ML-DFT (r2SCAN) predicts that a (110)-oriented Hf3Mn8Ni4B6 surface (Pmc2_1) has a work function of 4.09 eV. ML-DFT (r2SCAN) predicts that Ti in Cu at 400 K has a free energy of segregation to grain boundaries of -0.48 eV. ML-r2SCAN with HSE06's shift predicts that amorphous Te0.59Ge0.17Si0.16Se0.08 (remark: a learned potential made the glass; this method failed a lab check) has an estimated Tauc gap of 0.78 eV. ML-DFT (r2SCAN) gives RbK2Y3Pt12 (P-3m1) a shear modulus of 41.1 GPa. ML-r2SCAN+rVV10 gives a Mg(10-10) contact to HfS2 monolayer a unrelaxed work of separation of 0.83 J/m². ML-HSE06 + SOC gives the junction between Zn0.875Mg0.125S0.9375Te0.0625 and MgSe1−xTex (x = 0.25), coherently strained to (001)-oriented GaP0.75Sb0.25 (remark: this method failed a lab check) an electron barrier from the first layer into the second of 0.15 eV. an ML model of a dielectric-dependent hybrid + SOC gives the junction between SrSnO3 and LaScO3, coherently strained to (001)-oriented SrTiO3 (remark: this method failed a lab check) a hole barrier from the first layer into the second of -0.84 eV. ML-DFT (r2SCAN) gives the (Sb_Cd + Cd_Sb) defect complex in Cd5Sb (Cmmm) (charge: 0) an energy to exchange two nearby atoms of 0.56 eV. ML-DFT (r2SCAN) predicts that KAcONH (R3m) has a bulk modulus of 47.9 GPa. ML-DFT (r2SCAN) gives a (100)-oriented Ru2Be2Ga surface (P4/mbm) a surface energy of 2.27 J/m2. ML-r2SCAN+rVV10 gives amorphous Hf58Si37Ge5 oxide (remark: a learned potential made the glass) a density of 6.34 g/cm³. ML-hybrid DFT (HSE06) predicts that MgNi2O3 (P-3m1) has a formation energy of -1.87 eV/atom. ML-r2SCAN+rVV10 gives La2YScTe6 (P2_1) (remark: without LO-TO splitting) a highest zone-center phonon frequency of 213 cm-1. ML-HSE06 + SOC gives the junction between Ge1−xSnx (x = 0.125) and Sn1−xGex (x = 0.375), coherently strained to (001)-oriented Si (remark: this method failed a lab check) a hole barrier from the first layer into the second of -0.13 eV. ML-PBEsol+U predicts that Th3SnO8 (P2/c) (remark: without LO-TO splitting) has a highest zone-center phonon frequency of 672 cm-1. ML-DFT (r2SCAN) predicts that ScPtRh2B (P4/mmm) has a plasma frequency of 1.29 eV.